# Surrogate-model predictions for known or invented materials (not simulated directly)

formula	symmetry	method	result
W2Cs2O7	C2221, No. 20	ML-r2SCAN	directionally averaged lattice thermal conductivity κl at 300 K for a monoisotopic composition (Peierls–Boltzmann equation, r2SCAN) 0.87 W/(m·K)
Y5ZnIn4	P4/mmm	ML-r2SCAN	plasma energy ħω_p 3.18 eV